| Compound | Method | Remark | Effective work function of the metal on the dielectric [eV] |
|---|---|---|---|
| a-SiO2 with a manganese monosilicide metal gate | ML-DFT-r2SCAN | a learned potential made the glass; this method failed a lab check | 4.4 |